Q: What does ML-r²SCAN give for Mg₆Ta₁₄Tc₂Sn (C2/m, No. 12)?
A: The mean interband ε2 from 800 to 2500 nm is 47.7.

Q: What does ML-HSE06 give for La₅SiAgGeS₁₁ (P4mm, No. 99)?
A: The refractive index is 2.55.

Q: What does ML-r²SCAN give for Al₁₆IrPt₃ (C2/m, No. 12)?
A: The elastic constant (C44) is 66.9 GPa.

Q: What does ML-r2SCAN+rVV10 and r2SCAN give for CaAt₂ (P3m1, No. 156)?
A: The total infrared intensity is 422 km/mol.

Q: What does ML-r²SCAN give for Sr2Pt2Al (Immm)?
A: The interband ε2 (0.75 eV) is 35.7.

Q: What does ML-r²SCAN give for BaMg₂Pd₃ (P6/mmm, No. 191)?
A: The hydrostatic bulk modulus is 69 GPa.

Q: What does ML-r²SCAN give for ThLa₂Ni (Pnma, No. 62)?
A: The largest atomic moment is 0.082 μB.

Task: estimate the ML-r²SCAN result for LaTiNi₂Sb₃ (C2, No. 5).
Answer: transverse sound speed 2.40 km/s

Task: estimate the ML-HSE06 result for C₁₂H₂₄INaO₆ (R3̄, No. 148).
Answer: estimated band gap with spin-orbit coupling 5.54 eV

Task: estimate the ML-r2SCAN+U result for MnNaO4 (Pnma) (at 300 K).
Answer: four phonon percent of heat carrying phonons scattering 29.5

Q: What does ML-r²SCAN give for Hf₉Mo₄Si (P6₃/mmc, No. 194)?
A: The permittivity at 633 nm (ε1) is 2.2.

Task: estimate the ML-r2SCAN+U result for V₄GaFeO₁₂ (R3̄, No. 148).
Answer: largest spin moment within a sphere 3.91 μB

Task: estimate the ML-r²SCAN result for ScCoSn₄ (P6/mmm, No. 191).
Answer: absorption of a small sphere in water (400 to 700 nm) 10.9 μm²/μm³

Task: estimate the ML-r²SCAN result for Th₆NbAl₂Si₁₅ (Imm2, No. 44).
Answer: mean interband ε2 from 800 to 2500 nm 45.9

Task: estimate the ML-r2SCAN+rVV10 result for the Fm3̄m TbAs(100)/P3̄m1 Sc₂C(101̄0) interface, coincidence cell 3.
Answer: contact potential 0.97 eV

Task: estimate the ML-r²SCAN result for Rb₃PuF₈ (I4/mmm, No. 139).
Answer: estimated least direct gap 1.17 eV